| Formula | Symmetry | System | Theory | Formation energy E_f [eV] |
|---|---|---|---|---|
| Y6FeSe2 | P-62m | neutral Y vacancy, Y-rich | ML-r2SCAN+rVV10 | 1.39 |